ML estimates (not simulated directly):

With ML-DFT-r2SCAN, we obtain for VW4Cu3 (space group Immm) a single-crystal elastic constant C33 of 380 GPa.

With ML-DFT-r2SCAN, we obtain for hexagonal Al3MgPd2Hf3 (space group P-62m, no. 189) a single-crystal elastic constant C33 of 154 GPa.

Calculations on tetragonal Bi2Pb3O7 (space group I4/mmm, no. 139) with ML-DFT-r2SCAN yield a single-crystal elastic constant C33 of 143 GPa.

Calculations on tetragonal Sc6IrLa (space group P4/mmm, no. 123) with ML-DFT-r2SCAN yield a single-crystal elastic constant C33 of 90 GPa.

Calculations on orthorhombic MnInLaS3 (space group Pnnm, no. 58) with ML-DFT-r2SCAN yield a single-crystal elastic constant C33 of 74 GPa.

Calculations on orthorhombic ZrBa2As2 (space group Ibam, no. 72) with ML-r2SCAN+rVV10 yield a single-crystal elastic constant C33 of 83 GPa.

Calculations on orthorhombic lutetium molybdate (space group Pbcn, no. 60) with ML-DFT-r2SCAN yield a single-crystal elastic constant C33 of 63 GPa.

With ML-DFT-r2SCAN, we obtain for NbPt (space group P4/nmm) a single-crystal elastic constant C33 of 374 GPa.

With ML-DFT-r2SCAN, we obtain for orthorhombic Ni5BaSi2 (space group Immm, no. 71) a single-crystal elastic constant C33 of 131 GPa.

Calculations on NZn2Al2 (space group P4/nmm) with ML-DFT-r2SCAN yield a single-crystal elastic constant C33 of 208 GPa.

With ML-DFT-r2SCAN, we obtain for monoclinic Al3Mn6Na5Ge9 (space group P2/m, no. 10) a single-crystal elastic constant C33 of 93 GPa.

With ML-DFT-r2SCAN, we obtain for orthorhombic Zn5Ir5Ca2 (space group Pmmm, no. 47) a single-crystal elastic constant C33 of 266 GPa.

Calculations on tetragonal NiCu2SbS4 (space group I-42m, no. 121) with ML-DFT-r2SCAN yield a single-crystal elastic constant C33 of 100 GPa.

Calculations on monoclinic C10H6AgNO2 (space group C2/c, no. 15) with ML-r2SCAN+rVV10 yield a single-crystal elastic constant C33 of 35 GPa.

With ML-DFT-r2SCAN, we obtain for hexagonal RuCu6Zn7Ba (space group P63/mmc, no. 194) a single-crystal elastic constant C33 of 154 GPa.

Calculations on Ta2Ni3Pt2 (space group C2/m) with ML-DFT-r2SCAN yield a single-crystal elastic constant C33 of 383 GPa.

Calculations on monoclinic Ba3Ge4P6 (space group P21/m, no. 11) with ML-DFT-r2SCAN yield a single-crystal elastic constant C33 of 91 GPa.

Calculations on tetragonal U2Y3CeSr6P12 (space group I4/mmm, no. 139) with ML-r2SCAN+rVV10 yield a single-crystal elastic constant C33 of 131 GPa.

With ML-r2SCAN+rVV10, we obtain for tetragonal In2Sr2BaAs4 (space group I-42d, no. 122) a single-crystal elastic constant C33 of 68 GPa.

With ML-DFT-r2SCAN, we obtain for tetragonal Au2ZnPt9 (space group P4/mmm, no. 123) a single-crystal elastic constant C33 of 290 GPa.

With ML-DFT-r2SCAN, we obtain for hexagonal Sn2Ti (space group P6222, no. 180) a single-crystal elastic constant C33 of 198 GPa.

Calculations on Sc40Ir4PdPt28Rh7 (space group P4/mmm) with ML-DFT-r2SCAN yield a single-crystal elastic constant C33 of 201 GPa.

Calculations on tetragonal MgCa2GeN (space group P4/mmm, no. 123) with ML-DFT-r2SCAN yield a single-crystal elastic constant C33 of 149 GPa.

With ML-r2SCAN+rVV10 and r2SCAN, we obtain for hexagonal ordered InW1.5Mo1.5S3 (space group P-6, no. 174) a single-crystal elastic constant C33 of 178 GPa.

With ML-DFT-r2SCAN, we obtain for tetragonal Au3Sc2 (space group I4/mmm, no. 139) a single-crystal elastic constant C33 of 199 GPa.

Calculations on rhombohedral TiPdF6 (space group R-3, no. 148) with ML-DFT-r2SCAN yield a single-crystal elastic constant C33 of 71 GPa.

With ML-DFT-r2SCAN, we obtain for hexagonal CdRh (space group P6/mmm, no. 191) a single-crystal elastic constant C33 of 259 GPa.

Calculations on orthorhombic Nb2TcSc3O9 (space group Pma2, no. 28) with ML-r2SCAN+U yield a single-crystal elastic constant C33 of 299 GPa.

With ML-r2SCAN+rVV10, we obtain for trigonal AgTmP2Se6 (space group P-31c, no. 163) a single-crystal elastic constant C33 of 29 GPa.

With ML-r2SCAN+rVV10, we obtain for rhombohedral La8AsSe3O4 (space group R-3m, no. 166) a single-crystal elastic constant C33 of 134 GPa.

Calculations on InSiBiSe5 (space group P61) with ML-r2SCAN+rVV10 yield a single-crystal elastic constant C33 of 42 GPa.

Calculations on Mg2Al7 (space group C2/m) with ML-DFT-r2SCAN yield a single-crystal elastic constant C33 of 116 GPa.